Within ML-r2SCAN+U, the sodium neptunium fluoride NaNp2F8 (space group P-1, #2) is found to have a plasma frequency along the direction where it is lowest of 0.11 eV. Within ML-r2SCAN+rVV10, Rb2TcBr2Cl4 (space group I4/mmm, #139) is found to have a me* in the ab plane of 3.6 m0. Within ML-r2SCAN, the gadolinium lanthanum oxide Gd3LaO6 (space group Cmc21, #36) is found to have an estimated derivative of the band gap with respect to ln V of 1.29 eV. BaIr2NiGa4 intermetallic (space group R-3m, #166) was studied in ML-r2SCAN, where its ε2 at 2 eV excluding the intraband (Drude) term equals 14.9. Within ML-r2SCAN, SrGa2Sn intermetallic (space group Pnma, #62) is found to have a volume-normalized absorption cross section of a small nanosphere in water (700–1350 nm) of 3.82 μm²/μm³. Within ML-r2SCAN, Nb2Co6B (space group Fm-3m) is found to have an energy gain of the FM state over the most stable alternative spin configuration of 8 meV per magnetic atom. Within ML-r2SCAN, the lutetium manganese carbide Lu3MnC4 (space group Immm, #71) is found to have an energy gain of the FM state over the most stable alternative spin configuration of -66 meV per magnetic atom. Within ML-r2SCAN, the strontium palladium tin silicide SrPd2SnSi (space group Pmm2, #25) is found to have a cohesive energy (E_coh) of 4.31 eV atom⁻¹. Within ML-r2SCAN, In7Zn4Ti intermetallic (space group C2/m, #12) is found to have a minimum Drude plasma frequency over polarization directions of 3.77 eV. Zn13CoCu3Ni3Pt2 (space group P4/mmm, #123) was studied in ML-r2SCAN, where its energy of the lowest plasmon mode equals 13.3 eV. O14H8I2N4 (space group P21/c) was studied in ML-r2SCAN+rVV10, where its estimated Eg^dir equals 3.23 eV. Within ML-r2SCAN, RaHfSc2Ga2O9 (space group Amm2, #38) is found to have an estimated Eg^dir of 4.12 eV. Ag3Zn7O (space group P3m1) was studied in ML-r2SCAN, where its width of the hyperbolic frequency range equals 0.000 eV. MnCr2Ge3Se9S3 (space group P212121, #19) was studied in ML-r2SCAN+rVV10, where its vibrational contribution to the free energy at 200 K equals 10.6 meV per atom. Within ML-r2SCAN, Ni3Ir intermetallic (space group Fm-3m, #225) is found to have a site magnetic moment (max.) of 0.90 μB. the lanthanum gold oxide La9Au2O (space group R-3c, #167) was studied in ML-r2SCAN, where its atomization energy per atom with SOC equals 4.52 eV atom⁻¹. Within ML-r2SCAN+U shifted to the HSE06 gap, CaCrI2O7 (space group P21/c) is found to have a long-wavelength refractive-index anisotropy of 0.121. Y3Hf6N11 (space group R-3) was studied in ML-r2SCAN, where its ab-plane hole mass equals 0.76 m0. Within ML-r2SCAN, SrRhAuLi2 intermetallic (space group P4/nmm, #129) is found to have a tensile modulus of 53 GPa. Al2MgPd9 intermetallic (space group P4/mmm, #123) was studied in ML-r2SCAN, where its average interband dielectric loss factor ε″ over the 800–2500 nm band equals 28.6. HTa3N4 (space group Pnnm) was studied in ML-r2SCAN, where its cohesive energy (E_coh) equals 6.83 eV atom⁻¹. Within ML-r2SCAN, the hafnium cobalt silicide HfCoSi2 (space group Immm, #71) is found to have a C66 of 115.8 GPa. Within ML-r2SCAN+rVV10, Tl2GeBr2F4 (space group C2/m, #12) is found to have a valence-band density-of-states effective mass of 2.63 m0. Within ML-r2SCAN, V2Fe4Ag3 intermetallic (space group P-3m1, #164) is found to have a maximum spin moment within an atomic sphere of 2.78 μB.